## W₅Al₃C₄ (R3m, No. 160), C diffusion via vacancies, path: the easiest
ML-r2SCAN on a learned potential's paths results
migration barrier: 2.73 eV

## CaLa2BiN (P4/mmm), N migration by the vacancy mechanism, path: the easiest
ML-r2SCAN on a learned potential's paths results
migration barrier: 2.07 eV

## CdAlSbS (R3m, No. 160), interstitial Cd diffusion, ion charge: 2, path: the easiest
ML-r2SCAN+rVV10 on a learned potential's paths results
migration barrier: 0.29 eV

## Hf₃TiO₈ (P1̄, No. 2), O diffusion via vacancies, ion charge: -2, path: the easiest
ML-HSE06 on a learned potential's paths results
migration barrier: 0.76 eV

## CaP₄ (P2₁/c, No. 14), Ca diffusion via vacancies, ion charge: 2, path: the easiest
ML-HSE06 on a learned potential's paths results
migration barrier: 1.22 eV

## CeSn₃ (Pm3̄m, No. 221), Sn diffusion via vacancies, path: the easiest
ML-r2SCAN on a learned potential's paths results
migration barrier: 0.43 eV

## YHf₃N₃ (R3̄m, No. 166), N diffusion via vacancies, path: the easiest
ML-r2SCAN on a learned potential's paths results
migration barrier: 3.18 eV

## Rb2WO4 (I4/mmm), Rb migration by the interstitial mechanism, charge: 1, path: the easiest
ML-r2SCAN on a learned potential's paths results
migration barrier: 0.25 eV

## Sb₂Si (I4/mcm, No. 140), Sb diffusion via vacancies, path: the easiest
ML-r2SCAN on a learned potential's paths results
migration barrier: 0.47 eV

## Pb3Ga3Ge2SbO14 (P321), Ge migration by the vacancy mechanism, charge: 2, path: the easiest
ML-r2SCAN on a learned potential's paths results
migration barrier: 2.01 eV

## beta-MnB₄O₇, interstitial O diffusion, path: the easiest
ML-r2SCAN on a learned potential's paths results
migration barrier: 0.66 eV

## ScNO₄ (I4₁/amd, No. 141), Sc diffusion via vacancies, ion charge: 3, path: the easiest
ML-r2SCAN on a learned potential's paths results
migration barrier: 2.17 eV